Values estimated by a neural network.

* ThHfN2Se (P21/m, #11), (10-2)-oriented surface: ML-r2SCAN surface energy 0.96 J/m^2
* amorphous Si0.6Zn0.4O1.6/silicon insulator-semiconductor interface: ML-r2SCAN with hybrid band edges (remark: a learned potential made the glass; this method failed a lab check) conduction band offset Ec(Si0.6Zn0.4O1.6) − Ec(Si) 1.30 eV
* alpha-Sr2GeN2: ML-r2SCAN predicted VBM–CBM gap 0.00 eV
* Pm-3m Ti3AlN(110) on Pnma CsPbBr3(010): ML-r2SCAN+rVV10 (remark: this method failed a lab check) W_sep 2.06 J/m^2
* lead(100) (Fm-3m) contact to titanium dioxide (101) (P42/mnm): ML-r2SCAN+rVV10 with HSE06 band edges (remark: this method failed a lab check) Ec − EF at the interface 0.42 eV
* BaIn2Al2 (I4/mmm, #139), (114)-oriented surface: ML-r2SCAN+rVV10 vacuum work function 3.61 eV
* amorphous hafnium oxide with a crystalline lutetium metal gate, with 7 interfacial O atoms per nm²: ML-r2SCAN (remark: a learned potential made the glass; this method failed a lab check) effective work function (EWF) 3.35 eV
* potassium tantalate–sodium tantalate heterointerface grown on PbSn0.75Ti0.25O3(001): an ML model of a dielectric-dependent hybrid + spin-orbit coupling (remark: this method failed a lab check) conduction band offset Ec(NaTaO3) − Ec(KTaO3) 0.27 eV
* melt-quenched amorphous Fe0.67B0.15N0.18: ML-r2SCAN (remark: a learned potential made the glass) gravimetric density 6.93 g cm⁻³
* melt-quenched amorphous Si0.5Zr0.24Al0.13Ti0.13O1.935: ML-r2SCAN+rVV10 (remark: a learned potential made the glass) gravimetric density 3.22 g cm⁻³
* melt-quenched amorphous In0.37Zn0.34W0.29O1.765: ML-r2SCAN+rVV10 (remark: a learned potential made the glass) Young's modulus of elasticity 75 GPa
* melt-quenched amorphous aluminum hafnium oxynitride (Hf/(Al+Hf) = 0.09, N/(N+O) = 0.06): ML-r2SCAN (remark: a learned potential made the glass) static k value 9.7
* Na3CaCo3AlF14 (R-3m, #166), at 300 K: ML-r2SCAN κ_lat without phonon-isotope scattering 1.63 W/m·K
* Na2CaGa4Se5S3 (Cmmm, #65): ML-HSE06 with spin-orbit coupling predicted VBM–CBM gap 2.55 eV
* cuprous chromite (1-102) (R-3m)/neodymium diselenide (100) (P21/c): ML-r2SCAN+rVV10 (remark: this method failed a lab check) W_sep 0.87 J/m^2
* Ca2Mg2MnSnSe6 (P1, #1): ML-r2SCAN+rVV10 electron effective mass 0.71 m_e
* Zr7Sc5AgSe4S14 (P321, #150): ML-r2SCAN+rVV10 bulk modulus B 54 GPa
* GeSi7N8 (F-43m, #216): ML-r2SCAN+rVV10 shear modulus of elasticity 137 GPa
* ZnSe/In0.125Ga0.875As on Ge(110): ML-HSE06 + spin-orbit coupling (remark: this method failed a lab check) valence band offset Ev(ZnSe) − Ev(In0.125Ga0.875As) -1.03 eV
* Fm-3m Rh(111) on Pnma Sr3GeO(010): ML-r2SCAN+rVV10 with HSE06 band edges (remark: this method failed a lab check) Ec − EF at the interface 1.08 eV
* cobalt(111) (Fm-3m)/tantalum(V) nitride (001) (Cmcm): ML-r2SCAN+rVV10 (remark: this method failed a lab check) W_sep 2.32 J/m^2
* RaHgO2 (R-3m, #166): ML-r2SCAN+rVV10 electron effective mass 0.60 m_e
* AsS2 (C2/m, #12): ML-HSE06 predicted VBM–CBM gap 1.53 eV
* YHfN2 (R-3m, #166): ML-r2SCAN predicted VBM–CBM gap 0.00 eV
* Ca3In2Al4 (C2/m, #12): ML-r2SCAN intraband plasma frequency 3.14 eV
* Cu2ZnGeTe3S (Cm, #8), point defect Sb_{Ge}, in the growth that favours it most: ML-r2SCAN+rVV10 with HSE06 band edges (remark: further charges may be stable) formation energy ΔEf with the Fermi level at the center of the bandgap 0.99 eV
* silica(10-10) (P3221) grown on ruthenium diantimonide (010) (Pnnm): ML-r2SCAN+rVV10 with HSE06 band edges valence band offset Ev(SiO2) − Ev(RuSb2) -3.67 eV
* PbV2O6 (C2/m, #12), point defect Vac_{Pb}, in the growth that favours it most: ML-r2SCAN with HSE06 band edges (remark: further charges may be stable) formation energy ΔEf with the Fermi level at the center of the bandgap 1.76 eV
* Ba8Sr16Zn21Pd3 (Pmm2, #25): ML-PBEsol + spin-orbit coupling electrical resistivity at 300 K 106 μΩ-cm
* Zr12Sc2FeSiPd2 (P63/mmc, #194): ML-r2SCAN heat of formation -0.27 eV/atom
* KMgAs (P4/nmm, #129), (001)-oriented surface: an ML model of the study of adsorption in HSE06 (starting from r2SCAN+rVV10's structures) ΔE_ads(CO) at the HSE06 level -0.08 eV
* a-Fe0.62Co0.18B0.2: ML-r2SCAN (remark: a learned potential made the glass) formation energy per atom 0.02 eV/atom